# Output of a DFT surrogate for materials that may not exist (not simulated directly)

With ML-r²SCAN, we obtain for the (112) Rh₅CuGa₄ surface [P4/mmm, tetragonal] a ΔE_H* (r2SCAN) of -0.65 eV.